Estimates from a network trained on simulations for materials that may not exist (not calculations)

Calculations on the (01$\bar{1}$2) facet of Zn$_{3}$RhRu$_{2}$ (R$\bar{3}$m, No. 166) with ML-r2SCAN yield a WF of 4.55 eV.
With ML-HSE06, we obtain for SrCa$_{3}$Ge$_{5}$O$_{14}$ (P321, No. 150) an electronic contribution to the dielectric constant of 3.09.
With ML-r²SCAN+rVV10, we obtain for a film of β-TeO$_{3}$(11$\bar{2}$0) on cubic LaAlO$_{3}$(110) (remark: this method failed a lab check) an ideal work of separation (W$_{sep}$) of 2.66 J m⁻².
With ML-HSE06 + SOC, we obtain for In$_{0.1875}$Ga$_{0.8125}$As$_{0.5625}$P$_{0.4375}$/Al$_{x}$Ga$_{1-x}$As (x = 0.9375) (substrate: Si$_{0.125}$Ge$_{0.875}$(001)) (remark: this method failed a lab check) a conduction band offset (Al$_{0.9375}$Ga$_{0.0625}$As relative to In$_{0.1875}$Ga$_{0.8125}$As$_{0.5625}$P$_{0.4375}$) of 0.05 eV.
With ML-r²SCAN+rVV10 with HSE06 band edges, we obtain for a film of rhombohedral NaHoS$_{2}$(10$\bar{1}$4) on orthorhombic BaGeO$_{3}$(001) (remark: 4f levels left out) a valence band offset (NaHoS$_{2}$ relative to BaGeO$_{3}$) of 2.39 eV.
Calculations on the (110) surface of AgZnInTe3 (C2221) with an ML model of the study of adsorption in HSE06 (starting from r²SCAN's structures) yield a hybrid-DFT (HSE06) adsorption energy for *S of 0.67 eV.
Calculations on MoNbNd$_{5}$Se$_{2}$O$_{16}$ (Cc, No. 9) with ML-HSE06 yield an electronic contribution to the dielectric constant of 4.05.
With ML-r2SCAN, we obtain for the (010) facet of TlNa$_{2}$Cl$_{3}$ (Pmc2$_{1}$, No. 26) an ionization potential of 6.05 eV.
With ML-r²SCAN+rVV10, we obtain for Ir at infinite dilution in Bi (bismuth) (R$\bar{3}$m, No. 166) a solution enthalpy referenced to the pure solute element of 1.92 eV.
Calculations on amorphous aluminum niobium yttrium boron oxide (Nb/(Al+Nb+Y+B) = 0.26, Y/(Al+Nb+Y+B) = 0.14, B/(Al+Nb+Y+B) = 0.11) with ML-r²SCAN+rVV10 (remark: a learned potential made the glass) yield a density ρ of 3.96 g/cm³.
With ML-r²SCAN with HSE06's shift, we obtain for amorphous Bi-Al-O (cation ratio Bi:Al = 86:14) (remark: a learned potential made the glass; this method failed a lab check) an estimated band gap energy by the Tauc method of 3.09 eV.
With ML-r²SCAN+rVV10, we obtain for a film of cubic K$_{2}$SiF$_{6}$(111) on rhombohedral Bi$_{2}$Te$_{3}$(0001) (remark: this method failed a lab check) an ideal work of separation (W$_{sep}$) of 0.17 J m⁻².
Calculations on the (10$\bar{1}$) facet of CuC$_{4}$ONH$_{7}$F (C2/m, No. 12) (from the bulk band edges) with ML-HSE06 yield an ionization potential of 6.22 eV.
Calculations on a film of rhombohedral RbLaO$_{2}$(10$\bar{1}$4) on cubic BaSnO$_{3}$(110) with ML-r²SCAN+rVV10 with HSE06 band edges yield a valence band offset (RbLaO$_{2}$ relative to BaSnO$_{3}$) of 1.91 eV.
With ML-HSE06, we obtain for interstitial O in Lu2MgO4 (R3) (remark: further charges may be stable) a charge-state transition level (1+/0) referenced to the VBM of 0.54 eV.
With ML-HSE06, we obtain for VHfO$_{4}$ (Cmmm, No. 65) an estimated band gap of 2.51 eV.
Calculations on V$_{4}$CAs$_{3}$ (P6$_{3}$/mmc, No. 194) with ML-r2SCAN yield a rigidity modulus of 120 GPa.
Calculations on the (01-12) surface of Ba3Cr2Se6 (R-3c) (from the bulk band edges) with ML-HSE06 yield an ionization potential of 4.37 eV.
With ML-r²SCAN+rVV10, we obtain for Na$_{2}$KSbAt$_{6}$ (P1, No. 1) an average electron effective mass of 0.67 m₀.
Calculations on CuZn(110) bonded to CaZrO$_{3}$(001) (orthorhombic perovskite structure) with ML-r²SCAN+rVV10 with HSE06 band edges yield an n-type Schottky barrier height of 1.93 eV.
Calculations on SrGa12O19 (Fmm2) with ML-r²SCAN+U yield a bulk modulus B$_{0}$ of 152 GPa.
With ML-r²SCAN+rVV10, we obtain for LaTlCl$_{4}$ (C2/c, No. 15) a hole eff. mass of 1.74 m₀.
Calculations on amorphous aluminum hafnium silicon oxide (Hf/(Al+Hf+Si) = 0.26, Si/(Al+Hf+Si) = 0.24) with ML-r²SCAN+rVV10 (remark: a learned potential made the glass) yield a density ρ of 4.81 g/cm³.
Calculations on a film of γ-Bi$_{2}$MoO$_{6}$(110) on bcc Nb(110) with ML-r²SCAN+rVV10 (remark: this method failed a lab check) yield an ideal work of separation (W$_{sep}$) of 2.96 J m⁻².
With ML-r2SCAN, we obtain for Na$_{3}$SbO$_{4}$ (sodium orthoantimonate) (Pmn2$_{1}$, No. 31) an electronic contribution to the dielectric constant of 2.57.
With an ML model of a dielectric-dependent hybrid + SOC, we obtain for BaGeO3/BaZr0.5Sn0.5O3 on Sr0.5Pb0.5HfO3(001) (remark: this method failed a lab check) a conduction band offset (BaZr$_{0.5}$Sn$_{0.5}$O$_{3}$ relative to BaGeO$_{3}$) of 3.95 eV.
With an ML model of a learned potential, we obtain for amorphous Sr39Mg38Ta15Si8 oxide a density ρ of 4.61 g/cm³.
With ML-r²SCAN+rVV10, we obtain for bilayer Ta$_{3}$Cl$_{8}$ (remark: this method failed a lab check) a work of adhesion (W$_{ad}$) of 0.234 J m⁻².
Calculations on amorphous Ge–Si–S (16 at.% Ge, 20 at.% Si and 64 at.% S) with ML-r²SCAN+D3 (remark: a learned potential made the glass) yield a formation energy per atom (ΔE$_{f}$) of -0.48 eV/atom.
Calculations on the (0001) facet of Sc$_{2}$YON$_{2}$ (P3m1, No. 156) with ML-RPBE yield a DFT (RPBE) adsorption energy for Cl* of -2.91 eV.
With ML-r²SCAN+rVV10, we obtain for CdMgCaCl$_{6}$ (P$\bar{3}$1c, No. 163) a hole eff. mass of 4.0 m₀.
Calculations on In0.125Ga0.875P/Al0.3125Ga0.6875As on Al0.875Ga0.125As(001) with ML-HSE06 + SOC (remark: this method failed a lab check) yield a conduction band offset (Al$_{0.3125}$Ga$_{0.6875}$As relative to In$_{0.125}$Ga$_{0.875}$P) of 0.10 eV.